Estimates for ideal, clean interfaces

Q: What does ML-r2SCAN+rVV10 give for Pm-3m Ti3AlC(100) on P4/mbm Nb3B2(100)?
A: The separation work is 4.52 J m-2.

Task: estimate the ML-r2SCAN+rVV10 result for In(101) on a Ti₃AlN(100) substrate.
Answer: separation work 2.04 J m-2

Task: estimate the ML-r2SCAN+rVV10 result for MnAs(101̄1) on an IrO₂(100) substrate.
Answer: separation work 2.72 J m-2

Q: What does ML-r2SCAN+rVV10 give for Pm-3m MgAg(111) on Fm-3m Th(111)?
A: The separation work is 2.11 J m-2.